{"compound": "Ta₂Co₂GaSb", "space_group": "I4̄2d", "system": "Ge at the Sb position", "method": "ML-hybrid DFT (HSE06)", "remark": "further charges may be stable", "(0/-1) acceptor level above the valence band [eV]": 0.08}
{"compound": "Al0.5Ga0.5As0.8125Sb0.1875/AlAs0.125Sb0.875 on InP(001)", "method": "ML-HSE06 + spin-orbit coupling", "remark": "this method failed a lab check", "valence band offset Ev(Al₀.₅Ga₀.₅As₀.₈₁₂₅Sb₀.₁₈₇₅) − Ev(AlAs₀.₁₂₅Sb₀.₈₇₅) [eV]": -0.31}
{"compound": "KNbO3/PbZr0.5Ti0.5O3 on SrZr0.75Ti0.25O3(001)", "method": "an ML model of a dielectric-dependent hybrid + spin-orbit coupling", "remark": "this method failed a lab check", "conduction band offset Ec(PbZr₀.₅Ti₀.₅O₃) − Ec(KNbO₃) [eV]": 1.04}
{"compound": "a-BaTaSiOx (Ba:Ta:Si = 43:31:26)", "method": "ML-DFT (r2SCAN)", "remark": "a learned potential made the glass", "static relative permittivity εr": 12.3}
{"compound": "NaLuS₂(101̄4) contacted by InTe(111)", "method": "ML-r2SCAN+rVV10 with HSE06 band edges", "remark": "this method failed a lab check", "electron Schottky barrier [eV]": 1.20}
{"compound": "Cu₃Au(111)/monolayer MoSSe (Se side down) junction", "method": "ML-r2SCAN+rVV10", "energy per unit area to separate the interface into unrelaxed slabs [J/m^2]": 0.75}
{"compound": "SmOBr", "space_group": "P4/nmm", "system": "Br and O on each other's sites, charge: 0", "method": "ML-r2SCAN+rVV10", "defect formation energy E_form of a closely spaced antisite pair [eV]": 6.65}
{"compound": "In(101) on GeO2(0001) (quartz structure)", "method": "ML-r2SCAN+rVV10", "remark": "this method failed a lab check", "work of separation W_sep [J/m^2]": 0.31}